All values below are estimates from a machine-learned model of what the named method would give, not calculations or measurements. Some random noise has been added.

Turning to a vacancy with two Ga on neighbouring lattice sites in germanium (Ge) after capturing an extra S atom between lattice sites (remark: all defects neutral), the ML-predicted HSE06 incremental interstitial binding energy amounts to 4.6 eV.
Within the ML-predicted r²SCAN+rVV10 approximation, the film-substrate work of separation (including relaxation, with the impurity remaining on the surface where it is more stable) for Pt (111)/GeO2 (101) (rutile structure) with Al impurities at 1.2e15 cm⁻² between film and substrate (remark: this method failed a lab check: a work of adhesion's change between two substrates) takes the value about 3.7 J m-2.
Applied to the nearest-neighbour configuration of a single Se vacancy and a single Cr atom replacing W in single-layer WSe2, ML-predicted HSE06 gives the pair dissociation energy (energy needed to split the neutral pair into isolated neutral defects) as about 0.25 eV.
Density functional theory with ML-predicted r²SCAN puts the impurity-modified work of separation for Ir (111) on La2O3 (0001) (A-type sesquioxide type) with 13.1 S atoms per square nanometre trapped beneath the film (remark: not checked against measurements) at 0.20 J m-2.
The ML-predicted HSE06 prediction for the pair binding energy (neutral pair from neutral constituents, > 0 is attractive) of the Sb$_\text{P}$–B$_\text{i}$ complex in zinc-blende GaP is 0.77 eV.
With exchange and correlation described by ML-predicted HSE06, the interstitial-to-cluster binding energy for Cu at an interstitial site added to a cluster of four S substituted next to a vacancy in diamond-cubic Ge (Fd-3m) (remark: all defects neutral) is 1.3 eV.
